A fitted model's guesses for possibly hypothetical materials:

compound; method; remark; conduction band offset (second layer relative to the first layer) [eV]
In0.25Al0.75P/GaAs0.875Sb0.125, strained to GaAs (001); ML-HSE06+SOC; this method failed a lab check; 0.05
In0.3125Ga0.6875As0.8125Sb0.1875/Hg0.125Cd0.875S0.4375Se0.5625, strained to InP (001); ML-HSE06+SOC; this method failed a lab check; -0.22
gallium arsenide/Si0.71875Ge0.28125, strained to Ge (001); ML-HSE06+SOC; this method failed a lab check; -0.48
In0.6875Ga0.3125As/Al0.5625Ga0.4375Sb, strained to In0.7Al0.3As (001); ML-HSE06+SOC; this method failed a lab check; 1.13
In0.875Al0.125P/AlAs0.3125P0.6875, strained to In0.1875Al0.0625Ga0.75As (001); ML-HSE06+SOC; this method failed a lab check; -0.17
In0.875Ga0.125As/In0.375Ga0.625As, strained to GaAs (110); ML-HSE06+SOC; this method failed a lab check; 0.25
Al0.5625Ga0.4375N/indium nitride, strained to GaN (0001); ML-HSE06+SOC; this method failed a lab check; -1.58
GaAs0.875Sb0.125/Hg0.125Zn0.375Mg0.5Se, strained to Al0.3125Ga0.6875As (001); ML-HSE06+SOC; this method failed a lab check; -0.02